ML-r2SCAN predicts that Pt alloyed with Tc (T = 800 K) has a ΔG_seg at grain boundaries of 0.02 eV.
ML-r2SCAN gives Cd in Ti at 450 K a ΔG_seg at grain boundaries of -0.26 eV.
ML-r2SCAN predicts that Al alloyed with Re (T = 400 K) has a ΔG_seg at grain boundaries of -0.31 eV.
ML-r2SCAN predicts that Bi in Ti at 700 K has a ΔG_seg at grain boundaries of -0.38 eV.
ML-r2SCAN gives Mo alloyed with Mg (T = 900 K) a ΔG_seg at grain boundaries of -0.48 eV.
ML-r2SCAN predicts that Zn solute in hcp Co at 550 K has a ΔG_seg at grain boundaries of -0.13 eV.
ML-r2SCAN gives Ru alloyed with Ba (T = 500 K) a ΔG_seg at grain boundaries of -1.94 eV.
ML-r2SCAN predicts that Ir alloyed with Te (T = 600 K) has a ΔG_seg at grain boundaries of -1.33 eV.
ML-r2SCAN predicts that Ta alloyed with Mg (T = 750 K) has a ΔG_seg at grain boundaries of -0.63 eV.
ML-r2SCAN predicts that In in Cu at 850 K has a ΔG_seg at grain boundaries of -0.54 eV.
ML-r2SCAN gives Ti alloyed with As (T = 800 K) a ΔG_seg at grain boundaries of -0.46 eV.
ML-r2SCAN predicts that Pb in Rh at 750 K has a ΔG_seg at grain boundaries of -0.87 eV.
ML-r2SCAN predicts that Ag alloyed with La (T = 600 K) has a ΔG_seg at grain boundaries of -0.93 eV.
ML-r2SCAN gives Tc in Cu at 800 K a ΔG_seg at grain boundaries of -0.29 eV.
ML-r2SCAN gives Cu alloyed with S (T = 400 K) a ΔG_seg at grain boundaries of -1.04 eV.
ML-r2SCAN predicts that Au alloyed with S (T = 900 K) has a ΔG_seg at grain boundaries of -0.64 eV.
ML-r2SCAN predicts that Ni alloyed with Cr (T = 700 K) has a ΔG_seg at grain boundaries of -0.18 eV.
ML-r2SCAN predicts that Pd alloyed with H (T = 750 K) has a ΔG_seg at grain boundaries of -0.11 eV.
ML-r2SCAN predicts that Al alloyed with Ru (T = 550 K) has a ΔG_seg at grain boundaries of -0.48 eV.
ML-r2SCAN gives Al alloyed with Tl (T = 650 K) a ΔG_seg at grain boundaries of -0.75 eV.
ML-r2SCAN gives Al alloyed with Br (T = 750 K) a ΔG_seg at grain boundaries of -1.61 eV.
ML-r2SCAN predicts that Ru in Au at 400 K has a ΔG_seg at grain boundaries of -0.10 eV.
ML-r2SCAN gives Co alloyed with Zr (T = 800 K) a ΔG_seg at grain boundaries of -0.97 eV.
ML-r2SCAN predicts that Ag alloyed with O (T = 450 K) has a ΔG_seg at grain boundaries of -0.40 eV.